{"compound": "RhPSe", "space_group": "P213, #198", "system": "nitrogen at the selenium position, growth conditions most conducive to defect formation", "method": "ML-r²SCAN with HSE06 band edges", "remark": "further charges may be stable", "formation energy with Fermi level in mid gap [eV]": 3.22}
{"compound": "Ir5Sn16Ag4Ni15", "space_group": "P4/mmm, #123", "method": "ML-r²SCAN", "plasma frequency [eV]": 3.50}
{"compound": "C12H10Cl2N2", "space_group": "P-1, #2", "method": "ML-r²SCAN+rVV10", "mean electron effective mass [electron masses]": 4.3}
{"compound": "Cu4FeGa8Li2Na3O20", "space_group": "P21/m, #11", "method": "ML-r²SCAN+U", "electronic permittivity": 4.19}
{"compound": "scandium sesquitelluride", "space_group": "Fddd, #70", "system": "fluorine at the tellurium position, growth conditions most conducive to defect formation", "method": "ML-r²SCAN+rVV10 with HSE06 band edges", "remark": "further charges may be stable", "formation energy with Fermi level in mid gap [eV]": 1.17}
{"compound": "P-62m TaN(10-11) on R-3m RbSmO2(10-11)", "method": "ML-r²SCAN+rVV10", "remark": "this method failed a lab check", "work of separation [J/m²]": 1.10}
{"compound": "AlFeNi2 (011)", "space_group": "Imma, #74", "method": "an ML model of the study of adsorption in HSE06 (starting from r²SCAN's structures)", "adsorption energy of H by HSE06 [eV]": -0.81}
{"compound": "ZnNi9Mo2", "space_group": "P4/mmm, #123", "method": "ML-r²SCAN", "formation energy [eV per atom]": -0.03}